Every entry in this file is a machine-learned estimate of what the listed functional would return, not a calculated or measured result. Some random noise has been added.

The ML-predicted r2SCAN interfacial work of separation (both surfaces relaxed, impurity retained by the one that binds it more strongly) for Rh (111) on Ti-terminated 312 MAX-type Ti3SiC2 (0001) with a sheet density of 3.5e14 carbon atoms per cm² between them (remark: not checked against measurements) is 5.19 J/m².
With the ML-predicted r2SCAN functional, the work of separation for Mg (0001) bonded to rock salt-type MgO (001) with oxygen at 9.3 atoms per nm² in between (remark: not checked against measurements) works out to 1.8 J/m².
The table lists the ML-predicted r2SCAN relaxed separation work (lower of the values for leaving the impurity on the film or on the substrate) for fluorite-type CaF2 (111) coated with Pt (111), with an amount of fluorine equivalent to 0.85 ML at the boundary (remark: not checked against measurements) as 0.3 J/m².
If ML-predicted r²SCAN+rVV10 is used for a film of Rh (111) on Al2O3 (0001) (corundum type) with 1.0e15 atoms/cm² of boron at the interface (remark: this method failed a lab check: a work of adhesion's change between two substrates), the resulting work of separation is about 1.7 J/m².
